Surrogate-model predictions

Within estimated HSE06, Na substituting for Ga paired with Zn substituting for Ga in wurtzite GaN (space group P63mc) is found to have a binding energy with pair and constituents neutral of 0.85 eV.
Within ML-r2SCAN, Ca interstitial with charge +2 in Sc2O3 (space group Ia-3) (bixbyite) is found to have a migration barrier of 1.85 eV.
A nearest-neighbor pair of a Fe interstitial and Pt in place of one Si atom in diamond cubic Si (space group Fd-3m) was studied in estimated HSE06 (remark: shallow levels aren't counted), where its energy of the +1/0 transition above the valence band top equals 0.46 eV.
A vanadium atom occupying a Si lattice site complexed with a Te atom occupying a C lattice site in 4H-silicon carbide was studied in surrogate HSE06 (remark: shallow levels aren't counted), where its (0/-) acceptor level below the conduction band equals 0.16 eV.
Within estimated HSE06, Cd replacing a Si atom paired with substitutional Ga on the O sublattice in α-quartz SiO2 is found to have a binding energy with pair and constituents neutral of 6.68 eV.
Within ML-predicted HSE06, the La_Hf-F_i pair in polar orthorhombic HfO2 (remark: shallow levels aren't counted) is found to have a ε(0/-2) above the valence band maximum of 1.49 eV.
The Ca-on-Al substitution with Mn occupying one Al site as its nearest neighbour in α-Al2O3 was studied in estimated HSE06, where its binding energy (positive if they attract) (between neutral defects) equals 2.03 eV.
Within ML-estimated HSE06, an extra Co atom between lattice sites next to the Cl-on-O substitution in monoclinic ZrO2 (space group P21/c) (remark: shallow levels aren't counted) is found to have a -1/-2 ionization level above the VBM of 5.09 eV.
One Sb atom in place of a host Ga atom paired with a single Te atom replacing As at nearest-neighbour distance in zinc-blende GaAs was studied in ML-estimated HSE06 (remark: shallow levels aren't counted), where its CBM-referenced depth of ε(+3/+1) equals 0.39 eV.
Within ML-HSE06, Ge on the Zr sublattice in the first coordination shell of Sb on the Hf sublattice in Hf0.5Zr0.5O2 in hafnia's polar orthorhombic form, with Hf and Zr in alternate (001) planes is found to have a binding energy for E_F pinned at mid-gap of 0.24 eV.
Within estimated HSE06, a complex of a Cl atom occupying an O site and a Hf_Y substitution in bixbyite Y2O3 (remark: shallow levels aren't counted) is found to have a location of ε(+4/+2) above the valence band edge of 0 eV.
Within ML-estimated HSE06, the Li_Mo substitutional defect paired with substitutional Se on the S site at nearest-neighbour distance in bulk 2H-MoS2 (remark: shallow levels aren't counted) is found to have a ε(0/-1) measured down from the conduction band edge of 1.18 eV.
Y atom at an interstitial site [+3] in ZnO (space group P63mc) (wurtzite) was studied in estimated r2SCAN, where its migration barrier equals 1.13 eV.
Within ML-HSE06, the nearest-neighbour configuration of one Be atom in place of a host B atom and Cu substituting for B in bulk hexagonal BN (remark: shallow levels aren't counted) is found to have a (+1/0) level measured from the valence band maximum of 0.3 eV.
Zr on Ga's site next to interstitial Be in 3C-GaP was studied in ML-estimated HSE06 (remark: shallow levels aren't counted), where its ε(+1/0) referenced to the valence band edge equals 1.82 eV.
Within surrogate HSE06, an Al_Si substitution next to a boron atom occupying a silicon site in hafnon, HfSiO4 is found to have a binding energy (positive if they attract) (Al_Si(-1) + B_Si(+1) → Al_Si–B_Si(0)) of 1.09 eV.